## BiCu2O2(AsO4) (space group Pnma, orthorhombic)
ML-r2SCAN results
predicted derivative of the band gap with respect to ln V: 0.1 eV

## Rb4Ca3H3CCl11 (space group I4/mmm, tetragonal)
ML-r²SCAN+rVV10 results
predicted derivative of the band gap with respect to ln V: 0.3 eV

## Yb2(CN2)3 (space group R-3c, rhombohedral)
ML-r2SCAN results
predicted derivative of the band gap with respect to ln V: -1.0 eV

## KPb(CO3)F (space group P-6c2, hexagonal)
ML-r²SCAN+U results
predicted derivative of the band gap with respect to ln V: 0.2 eV

## NaTlP7Br (space group P2_1/m, monoclinic)
ML-r²SCAN+rVV10 results
predicted derivative of the band gap with respect to ln V: 2.6 eV

## NaAg2Bi6Se9F3 (space group R3, rhombohedral)
ML-r2SCAN results
predicted derivative of the band gap with respect to ln V: 0.3 eV

## Si6H8MnN10O2 (space group Aea2, orthorhombic)
ML-r²SCAN+rVV10 results
predicted derivative of the band gap with respect to ln V: 2.8 eV

## Ca2HfIrF12 (space group P-1, triclinic)
ML-r2SCAN results
predicted derivative of the band gap with respect to ln V: 0.4 eV

## AgSnAlTe3 (space group Cm)
ML-r²SCAN+rVV10 results
predicted derivative of the band gap with respect to ln V: 1.5 eV

## AgAl3P2Te2 (space group P-4m2)
ML-r²SCAN+rVV10 results
predicted derivative of the band gap with respect to ln V: 1.8 eV

## AlCuSbO6 (space group C2/c, monoclinic)
ML-r²SCAN+U results
predicted derivative of the band gap with respect to ln V: 2.4 eV

## Zn2FeF6 (space group P-31m, trigonal)
ML-r2SCAN results
predicted derivative of the band gap with respect to ln V: -0.5 eV

## Sr2BaTiS5 (space group Cmc2_1, orthorhombic)
ML-r2SCAN results
predicted derivative of the band gap with respect to ln V: 1.7 eV

## LuCl3 (space group P-1, triclinic)
ML-r²SCAN+U+rVV10 results
predicted derivative of the band gap with respect to ln V: 3.9 eV

## Cu2NiMo3O12 (space group P3_2, trigonal)
ML-r2SCAN results
predicted derivative of the band gap with respect to ln V: 1.7 eV

## ZnCr3(PO4)4 (space group Pm, monoclinic)
ML-r²SCAN+U results
predicted derivative of the band gap with respect to ln V: -1.0 eV

## Fr2LiGaF6 (space group R-3m, rhombohedral)
ML-r2SCAN results
predicted derivative of the band gap with respect to ln V: -5.6 eV

## SrZn2S3 (space group Cmc2_1, orthorhombic)
ML-r²SCAN+rVV10 results
predicted derivative of the band gap with respect to ln V: -1.7 eV

## Ca3(BO3)(OH)3 (space group P6_3/m, hexagonal)
ML-r2SCAN results
predicted derivative of the band gap with respect to ln V: -4.4 eV

## MgF3 (space group R-3)
ML-r²SCAN+U results
predicted derivative of the band gap with respect to ln V: -0.4 eV

## Fe2OF4 (space group Pmma, orthorhombic)
ML-r²SCAN+U+rVV10 results
predicted derivative of the band gap with respect to ln V: 0.5 eV

## BiCaF6 (space group R-3)
ML-r2SCAN results
predicted derivative of the band gap with respect to ln V: 0.1 eV

## CaHf7O15 (space group P-1, triclinic)
ML-r2SCAN results
predicted derivative of the band gap with respect to ln V: -0.6 eV

## Ca3Co6NiO13 (space group R-3c, rhombohedral)
ML-r²SCAN+U results
predicted derivative of the band gap with respect to ln V: 0.0 eV